compound & method & remark & result \\
\hline
junction between PbSnO$_{3}$ and SrSn$_{0.75}$Zr$_{0.25}$O$_{3}$, pseudomorphic on Sr$_{0.5}$Pb$_{0.5}$Ti$_{0.75}$Ge$_{0.25}$O$_{3}$(001) & an ML model of a dielectric-dependent hybrid + SOC & this method failed a lab check & valence-band offset (PbSnO$_{3}$ minus SrZr$_{0.25}$Sn$_{0.75}$O$_{3}$) 1.21 eV \\
bilayer Zn$_{3}$In$_{2}$S$_{6}$ & ML-r2SCAN+rVV10 & this method failed a lab check & separation energy per unit area 0.501 J m-2 \\